Compound, Space group, Functional, Formation energy [eV per atom]
BaMg4In9Co2Pt2, Fmmm, ML-r²SCAN, -0.32
CsCuGeSe3, C2, ML-r²SCAN+rVV10, -0.65
La3Pt2B2N3, I4/mmm, ML-PBEsol, -1.29
Ba8Sr2Sn, Immm, ML-r²SCAN, -0.14
Bi2MgO6, P-31m, ML-r²SCAN, -1.29
K2Te3, R-3m, ML-r²SCANh, -0.83
Rb2In4CuHg3Po2Cl18, P1, ML-r²SCAN+U, -1.17
NaPaSb2, R-3m, ML-r²SCAN, -0.61
SbAs5O15, P21/m, ML-r²SCAN+rVV10, -1.28
Gd6CuZr6S19Br5, Pmn2_1, ML-r²SCAN+rVV10, -1.95
HgMg2As2, P-3m1, ML-HSE06, -0.42
clinopyroxene NaMnGe2O6, -, ML-r²SCAN, -1.93